Surrogate-model predictions

Q: What does estimated r2SCAN+rVV10 give for tantalum disulfide (0001) (P6$_{3}$/mmc) with a tantalum hemicarbide (01$\bar{1}$1) (P$\bar{3}$m1) overlayer?
A: The work of interfacial separation is 2.22 J m⁻².

Task: estimate the estimated r2SCAN+rVV10 result for rhodium(110) (Fm$\bar{3}$m) with a cobalt digermanide (201) (Cmce) overlayer.
Answer: work of interfacial separation 4.05 J m⁻²

Task: estimate the estimated r2SCAN+rVV10 result for magnesium silicon arsenide (110) (I$\bar{4}$2d) with a potassium magnesium hydride (110) (Pm$\bar{3}$m) overlayer.
Answer: work of interfacial separation 0.87 J m⁻²

Q: What does estimated r2SCAN+rVV10 give for hafnium dodecaboride (110) (Fm$\bar{3}$m) with a HfMo$_{2}$(110) (Fd$\bar{3}$m) overlayer?
A: The work of interfacial separation is 6.68 J m⁻².

Q: What does estimated r2SCAN+rVV10 give for silicon(110) (Fd$\bar{3}$m) with a dititanium oxide (0001) (P$\bar{3}$m1) overlayer (remark: this method failed a lab check: work of separation)?
A: The work of interfacial separation is 3.98 J m⁻².

Task: estimate the estimated r2SCAN+rVV10 result for MnGa(001) (P4/mmm) with an yttrium hexaboride (111) (Pm$\bar{3}$m) overlayer.
Answer: work of interfacial separation 2.81 J m⁻²

Q: What does estimated r2SCAN+rVV10 give for bismuth ruthenate (111) (Fd$\bar{3}$m) with a ditungsten carbide (101) (Pbcn) overlayer?
A: The work of interfacial separation is 3.63 J m⁻².

Task: estimate the estimated r2SCAN+rVV10 result for niobium nitride (10$\bar{1}$0) (P$\bar{6}$m2) with a PdCoO$_{2}$(01$\bar{1}$2) (R$\bar{3}$m) overlayer.
Answer: work of interfacial separation 2.44 J m⁻²

Q: What does estimated r2SCAN+rVV10 give for aluminum(111) (Fm$\bar{3}$m) with a La$_{10}$Si$_{8}$O$_{3}$(10$\bar{1}$0) (P6/mmm) overlayer?
A: The work of interfacial separation is 1.72 J m⁻².

Task: estimate the estimated r2SCAN+rVV10 result for niobium digermanide (10$\bar{1}$1) (P6$_{2}$22) with a rhenium(0001) (P6$_{3}$/mmc) overlayer.
Answer: work of interfacial separation 3.81 J m⁻²

Q: What does estimated r2SCAN+rVV10 give for scandium(0001) deposited on gallium oxide (010) (β-gallia structure) (remark: this method failed a lab check: a work of adhesion's change between two substrates)?
A: The work of separation (WoS) is 4.22 J m⁻².

Task: estimate the estimated r2SCAN+rVV10 result for dicopper tin trisulfide (010) (Cc) with a platinum(111) (Fm$\bar{3}$m) overlayer (remark: this method failed a lab check: work of separation).
Answer: work of interfacial separation 2.21 J m⁻²

Q: What does estimated r2SCAN+rVV10 give for Mg(0001) on Na2O(110) (antifluorite structure) (remark: this method failed a lab check: a work of adhesion's change between two substrates)?
A: The work of separation (WoS) is 1.02 J m⁻².

Q: What does estimated r2SCAN+rVV10 give for P6/mmm LaZn5(0001) on R-3m PtCoO2(0001)?
A: The work of interfacial separation is 5.19 J m⁻².

Task: estimate the estimated r2SCAN+rVV10 result for lead(001) deposited on gallium nitride (11$\bar{2}$0) (wurtzite type) (remark: this method failed its lab check).
Answer: work of separation (WoS) 0.78 J m⁻²

Q: What does estimated r2SCAN+rVV10 give for Cmcm SrSn(010) on R-3m BaTiF6(11-20) (remark: this method failed a lab check: work of separation)?
A: The work of interfacial separation is 0.67 J m⁻².

Q: What does estimated r2SCAN+rVV10 give for P63/mmc BaAgSb(10-10) on Fm-3m Cs2PtCl6(110)?
A: The work of interfacial separation is 0.96 J m⁻².

Task: estimate the estimated r2SCAN+rVV10 result for copper(110) (Fm$\bar{3}$m) with a LaPt$_{2}$(100) (Fd$\bar{3}$m) overlayer.
Answer: work of interfacial separation 2.73 J m⁻²

Q: What does estimated r2SCAN+rVV10 give for tungsten trioxide (001) (P4/nmm) with a zinc gallium selenide (001) (I$\bar{4}$) overlayer?
A: The work of interfacial separation is 0.69 J m⁻².

Task: estimate the estimated r2SCAN+rVV10 result for barium sulfide (100) (Fm$\bar{3}$m) with a sodium fluoride (100) (Fm$\bar{3}$m) overlayer.
Answer: work of interfacial separation 0.39 J m⁻²

Q: What does estimated r2SCAN+rVV10 give for tantalum triselenide (10$\bar{2}$) (P2$_{1}$/m) with a zirconium ditelluride (0001) (P$\bar{3}$m1) overlayer?
A: The work of interfacial separation is 0.19 J m⁻².

Q: What does estimated r2SCAN+rVV10 give for LaMg$_{2}$(100) (Fd$\bar{3}$m) with a molybdenum disilicide (001) (I4/mmm) overlayer?
A: The work of interfacial separation is 2.91 J m⁻².

Task: estimate the estimated r2SCAN+rVV10 result for copper scandium oxide (11$\bar{2}$2) (P6$_{3}$/mmc) with a potassium tantalate (110) (Pm$\bar{3}$m) overlayer.
Answer: work of interfacial separation 1.68 J m⁻²

Task: estimate the estimated r2SCAN+rVV10 result for NbGa$_{3}$(101) (I4/mmm) with an indium monotelluride (110) (Fm$\bar{3}$m) overlayer.
Answer: work of interfacial separation 1.54 J m⁻²

Q: What does estimated r2SCAN+rVV10 give for AlInN$_{2}$(100) (Pmc2$_{1}$) [wurtzite (11-20)] with a MnIr(101) (P4/mmm) overlayer (remark: this method failed a lab check: work of separation)?
A: The work of interfacial separation is 2.52 J m⁻².

Task: estimate the estimated r2SCAN+rVV10 result for dicobalt silicide (001) (Pnma) with a titanium nitride (100) (Fm$\bar{3}$m) overlayer.
Answer: work of interfacial separation 2.4 J m⁻²

Q: What does estimated r2SCAN+rVV10 give for P63/mmc Tc(0001) on I4/mcm Mo5Ge3(110)?
A: The work of interfacial separation is 4.78 J m⁻².

Task: estimate the estimated r2SCAN+rVV10 result for tantalum dioxide (100) (P4$_{2}$/mnm) with a PtCoO$_{2}$(0001) (R$\bar{3}$m) overlayer.
Answer: work of interfacial separation 3.9 J m⁻²

Q: What does estimated r2SCAN+rVV10 give for lanthanum oxide (0001) (P$\bar{3}$m1) with a Sb$_{2}$TeSe$_{2}$(0001) (R3m) overlayer?
A: The work of interfacial separation is 0.36 J m⁻².

Q: What does estimated r2SCAN+rVV10 give for KDyS$_{2}$(10$\bar{1}$4) (R$\bar{3}$m) with a dicobalt silicide (001) (Pnma) overlayer (remark: this method failed a lab check: work of separation)?
A: The work of interfacial separation is 1.19 J m⁻².

Task: estimate the estimated r2SCAN+rVV10 result for sodium(110) deposited on silicon carbide (11$\bar{2}$0) (4H structure) (remark: this method failed its lab check).
Answer: work of separation (WoS) 1.23 J m⁻²

Q: What does estimated r2SCAN+rVV10 give for chromium aluminum carbide (10$\bar{1}$0) (P6$_{3}$/mmc) with a carbon(0001) (P6$_{3}$/mmc) overlayer?
A: The work of interfacial separation is 0.3 J m⁻².